Estimates from a network trained on simulations for known or invented materials (not first-principles results).

[ML-r²SCAN+rVV10] Mg(BC4N4)2·6H2O (P-1, No. 2): formation energy = -0.65 eV/atom
[ML-r²SCAN with HSE06's shift] amorphous Ge53Si7Te23Se17 (remark: a learned potential made the glass; this method failed a lab check): estimated Tauc gap = 0.52 eV
[ML-r2SCAN] amorphous zirconia/crystalline CaAlC2 interface, with 4.5 O/nm² at the interface (remark: a learned potential made the glass; this method failed a lab check): effective work function = 3.57 eV
[ML-r²SCAN with HSE06 band edges] Cd2SeTe (110) contacted by yttrium diboride (remark: this method failed a lab check): electron barrier = -0.15 eV